Machine-learning estimates, not calculations

cubic HoHg(110)/orthorhombic CaPtO3(010) junction by ML-predicted r2SCAN+rVV10 (remark: this method failed a lab check: work of separation) -> work of separation W_sep 4.64 J m-2
hexagonal holmium(0001)/hexagonal hafnium diboride (0001) junction by ML-predicted r2SCAN+rVV10 -> work of separation W_sep 4.71 J m-2
cubic rhodium(100)/orthorhombic gadolinium scandate (100) junction by ML-predicted r2SCAN+rVV10 (remark: this method failed a lab check: work of separation) -> work of separation W_sep 2.17 J m-2
hexagonal Hf3Al3C5(0001)/cubic chromium(110) junction by ML-predicted r2SCAN+rVV10 -> work of separation W_sep 2.68 J m-2
titanium nitride (001) on Ti-terminated Ti2GaC(0001) by ML-predicted r2SCAN+rVV10 (remark: this method has passed no lab check, and failed one on pairs that react) -> work of separation W_sep 2.99 J m-2
hexagonal zinc(0001)/cubic cobalt monosilicide (111) junction by ML-predicted r2SCAN+rVV10 -> work of separation W_sep 2.72 J m-2
cubic ZrMo2(100)/tetragonal strontium orthotitanate (001) junction by ML-predicted r2SCAN+rVV10 (remark: this method failed a lab check: work of separation) -> work of separation W_sep 1.88 J m-2
Pm-3m SmRh(100) on Ia-3 Sc2O3(100) by ML-predicted r2SCAN+rVV10 (remark: this method failed a lab check: work of separation) -> work of separation W_sep 2.13 J m-2
hexagonal hafnium(10-11)/orthorhombic copper germanium telluride (121) junction by ML-predicted r2SCAN+rVV10 -> work of separation W_sep 2.86 J m-2
cubic rhodium(110)/cubic silicon(111) junction by ML-predicted r2SCAN+rVV10 (remark: this method failed a lab check: work of separation) -> work of separation W_sep 5.09 J m-2
Pm-3m Ni3Si(110) on P4/mmm FePd(001) by ML-predicted r2SCAN+rVV10 -> work of separation W_sep 4.85 J m-2
cubic HfIr3(110)/hexagonal manganese arsenide (10-10) junction by ML-predicted r2SCAN+rVV10 -> work of separation W_sep 3.8 J m-2
cubic yttrium dodecaboride (111)/hexagonal lithium peroxide (0001) junction by ML-predicted r2SCAN+rVV10 (remark: this method failed a lab check: work of separation) -> work of separation W_sep 1.11 J m-2
orthorhombic dicobalt silicide (001)/hexagonal rhenium(0001) junction by ML-predicted r2SCAN+rVV10 -> work of separation W_sep 4.95 J m-2
cobalt(0001) on hafnium germanate (112) by ML-predicted r2SCAN+rVV10 (remark: this method failed a lab check: a work of adhesion's change between two substrates) -> work of separation W_sep 1.9 J m-2
I4/mmm TiAl3(001) on I-42m Ag2ZnSnS4(001) by ML-predicted r2SCAN+rVV10 (remark: this method failed a lab check: work of separation) -> work of separation W_sep 1.88 J m-2
cubic tetrairon nitride (110)/orthorhombic yttrium monosilicide (010) junction by ML-predicted r2SCAN+rVV10 -> work of separation W_sep 2.98 J m-2
cubic germanium(110)/tetragonal HgCdTe2(100) [zincblende (110)] junction by ML-predicted r2SCAN+rVV10 -> work of separation W_sep 1.02 J m-2
Fm-3m Th(100) on R-3m Y2C(10-14) by ML-predicted r2SCAN+rVV10 -> work of separation W_sep 2.03 J m-2
cubic triiron aluminide (111)/tetragonal calcium tungstate (112) junction by ML-predicted r2SCAN+rVV10 (remark: this method failed a lab check: work of separation) -> work of separation W_sep 1.07 J m-2
nickel(001) on rutile-structured silica(100) by ML-predicted r2SCAN+rVV10 (remark: this method failed a lab check: a work of adhesion's change between two substrates) -> work of separation W_sep 0.75 J m-2
tetragonal niobium arsenide (103)/cubic potassium bromide (100) junction by ML-predicted r2SCAN+rVV10 (remark: this method failed a lab check: work of separation) -> work of separation W_sep 0.36 J m-2
cubic potassium zinc fluoride (100)/cubic zinc selenide (100) junction by ML-predicted r2SCAN+rVV10 -> work of separation W_sep 0.77 J m-2
cubic NdZn(100)/hexagonal holmium(10-10) junction by ML-predicted r2SCAN+rVV10 -> work of separation W_sep 2.51 J m-2